Surrogate-model predictions

formula, case, method, remark, result
zinc-blende ZnS, Ge_Zn-In_Zn complex, ML-predicted HSE06, -, binding energy with pair and constituents neutral 0.25 eV
bulk 2H-WS2, single Re atom replacing W next to an interstitial Cr atom, ML-HSE06, -, binding energy evaluated at mid-gap 0.38 eV
α-Al2O3, complex of one Cu atom in an interstitial position and P substituting for Al at nearest-neighbour separation, ML-estimated HSE06, shallow levels aren't counted, ε(-3/-4) − E_V 8.05 eV
4H-SiC, Sn on Si's site next to a vacancy of Si, ML-estimated HSE06, shallow levels aren't counted, thermodynamic -1/-2 level above the valence band 2.31 eV